Estimates, from a fitted model

# ML-estimated band gap [electronvolts]; ML-estimated thermal conductivity [W/(cm K)]
Bi1.02Sb0.98Se3, 0.82, 0.0061
KNa$_{2}$As, 1.02, 0.0148
LiTa$_{3}$Bi$_{2.8}$Sn$_{1.2}$O$_{12}$, 3.31, 0.0118
Na$_{2}$In$_{2}$SnS$_{6}$, 2.65, 0.0135
Tm(AuTe)$_{3}$, 0.20, 0.0054
Ge0.22Te0.2Pb0.78Se0.8, 0.37, 0.0052
Tb2AgSbS5, 1.70, 0.0074
MoTe$_{1.9}$S$_{0.1}$, 0.93, 0.120